Surrogate-model predictions

crystal; symmetry; case; theory; remark; result
alpha-calcium fluoride; -; boron at the calcium position paired with gallium at the calcium position; ML-predicted HSE06; shallow levels aren't counted; (0/-2) CTL above the VBM 7.9 eV
wurtzite beryllium oxide; -; silver at the beryllium position paired with niobium at the beryllium position; ML-estimated HSE06; shallow levels aren't counted; (+3/+2) CTL above the VBM 0.93 eV
monoclinic hafnium oxide; P21/c; strontium at the hafnium position paired with interstitial nickel; ML-predicted HSE06; shallow levels aren't counted; (0/-1) CTL above the VBM 2.76 eV
cubic boron nitride; -; iron at the boron position paired with interstitial chlorine; estimated HSE06; shallow levels aren't counted; (+1/0) CTL above the VBM 2.67 eV
α-alumina; R-3c; tantalum at the aluminum position paired with interstitial vanadium; ML-predicted HSE06; shallow levels aren't counted; (+3/+2) CTL above the VBM 3.81 eV
α-tin monoxide; P4/nmm; interstitial chlorine paired with interstitial cobalt; ML-HSE06; shallow levels aren't counted; (+1/0) CTL above the VBM 0.58 eV
zircon-type hafnium silicate; -; tantalum at the silicon position paired with interstitial vanadium; ML-predicted HSE06; shallow levels aren't counted; (+4/+3) CTL above the VBM 1.95 eV
wurtzite gallium nitride; P63mc; cadmium at the gallium position paired with zinc at the gallium position; ML-predicted HSE06; shallow levels aren't counted; (+1/0) CTL above the VBM 0.08 eV
argutite (germanium dioxide); -; carbon at the germanium position paired with a germanium vacancy; surrogate HSE06; shallow levels aren't counted; (+1/0) CTL above the VBM 0.68 eV
cubic diamond (carbon); -; nitrogen on a lattice site paired with silicon on a lattice site; ML-estimated HSE06; shallow levels aren't counted; (+1/0) CTL above the VBM 3.58 eV
monoclinic zirconia; P21/c; hafnium at the zirconium position paired with tungsten at the zirconium position; surrogate HSE06; shallow levels aren't counted; (+2/+1) CTL above the VBM 2.94 eV
2H-tungsten disulfide; -; oxygen at the sulfur position paired with silicon at the tungsten position; ML-predicted HSE06; shallow levels aren't counted; (-1/-2) CTL above the VBM 0.73 eV
4H-silicon carbide; -; vanadium at the silicon position paired with vanadium at the silicon position; ML-estimated HSE06; shallow levels aren't counted; (+1/0) CTL above the VBM 0.93 eV
bixbyite In2O3; Ia-3; Be on In's site next to Ga on In's site; surrogate HSE06; shallow levels aren't counted; (+1/0) CTL above the VBM 0.96 eV
wurtzite aluminum nitride; P63mc; lanthanum at the aluminum position paired with zirconium at the aluminum position; ML-HSE06; shallow levels aren't counted; (+2/+1) CTL above the VBM 0.15 eV
zincite (zinc oxide); -; carbon at the oxygen position paired with phosphorus at the oxygen position; ML-predicted HSE06; shallow levels aren't counted; (+2/+1) CTL above the VBM 0.96 eV
zincblende gallium arsenide; F-43m; manganese at the gallium position paired with niobium at the gallium position; estimated HSE06; shallow levels aren't counted; (0/-1) CTL above the VBM 1.06 eV
rhombohedral LaAlO3; R-3c; Ge on La's site next to Sr on La's site; ML-estimated HSE06; shallow levels aren't counted; (+1/0) CTL above the VBM 0.33 eV
cubic indium phosphide; F-43m; phosphorus vacancy paired with interstitial nickel; ML-predicted HSE06; shallow levels aren't counted; (+2/+1) CTL above the VBM 0.15 eV
HZO (HfZrO4); Pc; lanthanum at the hafnium position paired with interstitial lithium, compositionally ordered alloy; estimated HSE06; shallow levels aren't counted; (+2/+1) CTL above the VBM 0.5 eV
β-Ga2O3; C2/m; S on O's site next to interstitial Mn; surrogate HSE06; shallow levels aren't counted; (+3/+2) CTL above the VBM 1.43 eV
β-silicon nitride; -; silver at the silicon position paired with germanium at the silicon position; ML-predicted HSE06; shallow levels aren't counted; (+1/0) CTL above the VBM 0.08 eV
quartz (silica); P3221; arsenic at the silicon position paired with zinc at the silicon position; ML-estimated HSE06; shallow levels aren't counted; (-1/-3) CTL above the VBM 6.29 eV
sinoite (disilicon dinitride oxide); -; arsenic at the nitrogen position paired with interstitial chlorine; ML-estimated HSE06; shallow levels aren't counted; (+1/0) CTL above the VBM 2.5 eV